Formula & Symmetry & Method & Result \\
\hline
TbMnGe (terbium manganese germanide) & Pnma, No. 62 & ML-r2SCAN & plasma frequency 1.6 eV \\
CdGa2Co12Ir2PdRh & R-3m & ML-r2SCAN & plasma frequency 4.2 eV \\
Sc₂AlRh₅H₂ (scandium aluminum rhodium hydride) & P4̄m2, No. 115 & ML-r2SCAN & plasma frequency 4.5 eV \\
Ni₂Pt₂H (nickel platinum hydride) & Fd3̄m, No. 227 & ML-r2SCAN & plasma frequency 5.5 eV \\
Ca₂ZnFe₇Hg₆Rh₂ & Pmm2, No. 25 & ML-r2SCAN & plasma frequency 3.5 eV \\
Ta₂Nb₁₄ZnCuPd₁₄ & P4/mmm, No. 123 & ML-r2SCAN & plasma frequency 4.9 eV \\
CrFeRh₆ intermetallic & P4/mmm, No. 123 & ML-r2SCAN & plasma frequency 5.2 eV \\
Li3Ca5Sc2Al2Ag3 & Fmmm & ML-r2SCAN & plasma frequency 2.7 eV \\
TaAuGe (tantalum gold germanide) & Immm, No. 71 & ML-r2SCAN & plasma frequency 2.7 eV \\
Ca₄NiAg intermetallic & P4₁, No. 76 & ML-r2SCAN, from the Fermi surface & mean plasma frequency 2.7 eV \\
Pd4GaSi & Pnma & ML-r2SCAN & plasma frequency 4.4 eV \\
Mn4V9Cr7Mo & I4/mmm & ML-r2SCAN & plasma frequency 3.8 eV \\
BaPm4AlNi3 & P213 & ML-r2SCAN & plasma frequency 1.6 eV \\
HfPo₂ & R3̄m, No. 166 & ML-r2SCAN & plasma frequency 1.6 eV \\
Sr₂AlH₂ (strontium aluminum hydride) & Cmce, No. 64 & ML-r2SCAN & plasma frequency 2.3 eV \\
Ca₃PS₆ & P2₁/m, No. 11 & ML-r2SCAN+rVV10 & plasma frequency 1.4 eV \\
Ti4Fe3Pd & P4/mmm & ML-r2SCAN & plasma frequency 4.2 eV \\
Mn₅AgAs₂ (manganese silver arsenide) & Amm2, No. 38 & ML-r2SCAN+rVV10 & plasma frequency 2.1 eV \\
BaNi₅Si₃ (barium nickel silicide) & Cmcm, No. 63 & ML-r2SCAN & plasma frequency 2.8 eV \\
Y₅InGe₂ (yttrium indium germanide) & I4/mcm, No. 140 & ML-r2SCAN & plasma frequency 1.7 eV \\
Cu₃NiO₆ (copper nickel oxide) & R3, No. 146 & ML-r2SCAN+U & plasma frequency 1.3 eV \\
ordered Zr₀.₅Ti₂.₅Co₂ & P4/mmm, No. 123 & ML-r2SCAN & plasma frequency 3.4 eV \\
Ga2IrO5 & C2/c & ML-r2SCAN+rVV10 & plasma frequency 0.9 eV \\
V₉Ga₂Tc₄Ru₄ intermetallic & P6/mmm, No. 191 & ML-r2SCAN & plasma frequency 2.9 eV \\
Ir₃Zn intermetallic & P6₃/mmc, No. 194 & ML-r2SCAN & plasma frequency 4.8 eV \\
Sc₅Se₂S₆ & P4₃32, No. 212 & ML-r2SCAN+rVV10 & plasma frequency 1.7 eV \\
Y₄BiN₂Te & P2/m, No. 10 & ML-r2SCAN+rVV10 & plasma frequency 3.1 eV \\
Y₄In₄Sn₄IrPd₂Pt & P4mm, No. 99 & ML-r2SCAN & plasma frequency 3.6 eV \\
LuSn₃ intermetallic & Pm3̄m, No. 221 & ML-r2SCAN & plasma frequency 7.8 eV \\
LaYCu₃ intermetallic & P3, No. 143 & ML-r2SCAN & plasma frequency 2.8 eV \\
Ca₈Rh₂Ge (calcium rhodium germanide) & Cm, No. 8 & ML-r2SCAN & plasma energy in r2SCAN 1.9 eV \\
Mg₂AgGa₇ intermetallic & P4̄m2, No. 115 & ML-r2SCAN & plasma frequency 5.6 eV \\